Surrogate-model predictions

Calculations on P4$_2$/mnm CrO$_2$(110) on Pm$\bar{3}$m MgAg(110) with surrogate r2SCAN+rVV10 yield an interfacial work of separation of 2.4 J m⁻².
Calculations on CuZn(110) on Al-ended Ta2AlC(0001) (211 MAX structure) with surrogate r2SCAN+rVV10 (remark: this method has passed no lab check, and failed one on pairs that react) yield an interfacial work of separation of 2.8 J m⁻².
With surrogate r2SCAN+rVV10, we obtain for F$\bar{4}$3m NbFeSb(100) on I$\bar{4}$2d CdGeAs$_2$(100) an interfacial work of separation of 2.5 J m⁻².
With surrogate r2SCAN+rVV10, we obtain for Cmce Ga(100) on I4$_1$md TaP(101) an interfacial work of separation of 2.1 J m⁻².